A fitted model's guesses for materials that may not exist (not first-principles results)

ZrV7Zn9O25 in I41md, (211) surface by ML-r²SCAN+U -> specific surface energy 1.04 J/m2